{"formula": "MgMnGa", "sg": "Imma", "case": "(101) surface", "xc": "ML-DFT (r2SCAN)", "work function [eV]": 3.6}
{"formula": "AlNi₂Sc(101̄0) surface", "sg": "P6₃/mmc", "xc": "ML-DFT (r2SCAN)", "work function [eV]": 3.8}
{"formula": "Os₃IrCo₁₂Hf₈(1 1 1) surface", "sg": "Cmmm", "xc": "ML-DFT (r2SCAN)", "work function [eV]": 4.0}
{"formula": "Sc3Pd4Si4", "sg": "Immm", "case": "(121) surface", "xc": "ML-DFT (r2SCAN)", "work function [eV]": 4.2}
{"formula": "Ni₆Fe₂Al₃Nb₄(0001) surface", "sg": "R3̄m", "xc": "ML-DFT (r2SCAN)", "work function [eV]": 4.2}
{"formula": "NbMnSe₄(1 0 0) surface", "sg": "P2/m", "xc": "ML-DFT (r2SCAN)", "work function [eV]": 5.4}
{"formula": "Y₂SbS(0 1 3) surface", "sg": "Pnma", "xc": "ML-DFT (r2SCAN)", "work function [eV]": 3.3}
{"formula": "ZrYN₂(2 1 0) surface", "sg": "P4/nmm", "xc": "ML-DFT (PBEsol)", "work function [eV]": 2.2}
{"formula": "Ir₂Re(1 0 1) surface", "sg": "Pnma", "xc": "ML-r2SCAN+rVV10", "work function [eV]": 5.1}
{"formula": "Ti4Cr2Si5", "sg": "Ibam", "case": "(112) surface", "xc": "ML-DFT (r2SCAN)", "work function [eV]": 4.2}
{"formula": "ReTi₂La₆(112̄3) surface", "sg": "R3̄", "xc": "ML-DFT (r2SCAN)", "work function [eV]": 2.9}
{"formula": "AgAsAuBr(0 1 1) surface", "sg": "Pm", "xc": "ML-DFT (PBEsol)", "work function [eV]": 5.3}